Estimates from a network trained on simulations for real and hypothetical materials (not first-principles results):

orthorhombic MnWSi in Pnma was studied in ML-r2SCAN, where its DOS(E_F) equals 0.493 per eV per atom. triclinic AlGa₇O₁₂ in P1̄ was studied in ML-r2SCAN, where its Frohlich constant for electrons equals 1.28. Within ML-r2SCAN+rVV10, tetragonal SnCs₂I₂Cl₂ in I4/mmm is found to have an in-plane (ab) electron effective mass of 0.223 mₑ. Within ML-r2SCAN, monoclinic BiTa₃Sc₂Hf₃O₁₁ in C2/m is found to have an average phonon wavenumber of 322 1/cm. Within ML-r2SCAN, tetragonal Ga₂In₂La₂O in I4/mmm is found to have a Pugh's ratio B/G of 1.77. Within ML-r2SCAN+U and PBEsol+U, orthorhombic HfMnO₄ in Cmmm is found to have a frequency of the strongest IR mode of 398 1/cm. rhombohedral WMo₃Ac₃Ba₂O₁₇ in R3̄m was studied in ML-r2SCAN+U shifted to the HSE06 gap, where its predicted onset energy in excess of the band gap E_g equals 0.229 eV. the tetragonal ZnBeSi₂N₄ (001) surface in I4̄ (from the bulk band edges) was studied in ML-HSE06, where its electron affinity (EA) equals 2.48 eV. rhombohedral Ba₂SbTaO₆ in R3̄ was studied in ML-r2SCAN shifted to the HSE06 gap+SOC, where its refractive index perpendicular to the c axis at 589 nm equals 2.42. rhombohedral TiCdO₃ in R3̄ was studied in ML-r2SCAN+U, where its c-axis electron effective mass equals 3.7 mₑ. Within ML-HSE06+SOC, In0.625Ga0.375As0.125P0.875/Ge on Si0.5Ge0.5(001) is found to have a predicted band gap E_g of Ge of 0.69 eV. Within ML-r2SCAN, Sr2GaNbO6 in Fm-3m is found to have a F_vib(600 K) of -67 meV atom⁻¹.